ML estimates for real and hypothetical materials (not first-principles results):

We ran ML-r²SCAN+U on Cr6Fe4GaMn5O23 [No. 67] (remark: without LO-TO splitting) and found that its highest Γ-point phonon frequency is 710 cm-1.